Machine-learning estimates, not calculations

## Pnma Sr2Si(010) on R-3 Y6WO12(10-11)
surrogate r²SCAN+rVV10 results
work of separation (WoS): 1.73 J/m²